Machine-learning estimates for real and hypothetical materials:

HoIrBi in F-43m; ML-r²SCAN; G-modulus: 40.6 GPa
ZrGeBr3Cl3 in R3; ML-r²SCAN; G-modulus: 4.23 GPa
Ba7Tm2In5Cu2 in P4/nmm; ML-r²SCAN; G-modulus: 13.8 GPa
pyrochlore neodymium zirconate; ML-r²SCAN; G-modulus: 94 GPa
Li2MoAl in P4/mmm; ML-r²SCAN; G-modulus: 46.4 GPa
LiMnScF6 in P-31c; ML-r2SCAN+U; G-modulus: 33.0 GPa
MnCoAg2O7 in C222_1; ML-r²SCAN; G-modulus: 60 GPa
Cs2As2P in Fmmm; ML-r2SCAN+rVV10; G-modulus: 7.0 GPa
Sr5La4Ga2Ge6 in Immm; ML-r²SCAN; G-modulus: 30.8 GPa
HfGe2 in Fddd; ML-r²SCAN; G-modulus: 87 GPa
RbPd2Te3 in R-3m; ML-r2SCAN+rVV10; G-modulus: 12.5 GPa
Y4Hf2Sc2Tc4As11 in P2/m; ML-r²SCAN; G-modulus: 66 GPa